Estimates for ideal, clean interfaces

compound	theory	remark	work of separation [J/m²]
ZnO(10-10) on top of CaCd2P2(0001)	estimated r2SCAN+rVV10	-	0.96
Ti2GaN(0001) on top of SnSe(010) [Cmcm]	estimated r2SCAN+rVV10	this method failed a lab check: work of separation	2.93
MoP(10-11) on top of YPd3(110)	estimated r2SCAN+rVV10	-	3.51
Fm-3m TaN(100) on Pm-3m ZrRh3(100)	estimated r2SCAN+rVV10	-	3.98
BiFeO3(11-20) on top of cubic Pr2O3(110)	estimated r2SCAN+rVV10	-	1.84
film of La(001) on brookite-structured TiO2(110)	estimated r2SCAN+rVV10	this method failed a lab check: a work of adhesion's change between two substrates	2.22
Co2MnSi(111) on top of NbPd3(001)	estimated r2SCAN+rVV10	-	4.65
Pnma PbBr2(001) on R-3m LiRhO2(0001)	estimated r2SCAN+rVV10	-	0.4
Gd2BiO2(103) on top of Zr5Si3(10-11)	estimated r2SCAN+rVV10	-	2.19
film of Os(0001) on CaMoO4(112)	estimated r2SCAN+rVV10	this method failed a lab check: a work of adhesion's change between two substrates	0.96
Re(10-10) on top of SrF2(110)	estimated r2SCAN+rVV10	this method failed a lab check: work of separation	0.62
PdGe(101) on top of BaHI(001)	estimated r2SCAN+rVV10	this method failed a lab check: work of separation	0.34
TaN(10-10) [P-6m2] on top of PtSi(100)	estimated r2SCAN+rVV10	-	1.9
Immm K2PtS2(011) on C2/m AlNbO4(001)	estimated r2SCAN+rVV10	-	0.78
BaAu2P4(001) on top of CdZnTe2(112) [zincblende (110)]	estimated r2SCAN+rVV10	-	0.64
Os(10-11) on top of SrPd2(111)	estimated r2SCAN+rVV10	-	3.05
Fd-3m Bi2Ru2O7(100) on C2/c BiVO4(010)	estimated r2SCAN+rVV10	this method failed a lab check: work of separation	1.1
TaAs(103) on top of NiO(100)	estimated r2SCAN+rVV10	this method failed a lab check: work of separation	1.13
Zr5Al3C(0001) on top of Bi2GeTe4(0001)	estimated r2SCAN+rVV10	this method failed a lab check: work of separation	1.92
Immm RbO(001) on Fm-3m KCl(100)	estimated r2SCAN+rVV10	-	0.18
Na3P(0001) on top of InF3(0001)	estimated r2SCAN+rVV10	-	2
Cs2PtCl6(110) on top of BaI2(101)	estimated r2SCAN+rVV10	-	0.23
RbYS2(11-20) on top of BaO(100)	estimated r2SCAN+rVV10	-	0.71
Pm-3m HoTl(110) on F-43m ZnTe(110)	estimated r2SCAN+rVV10	this method failed a lab check: work of separation	1.12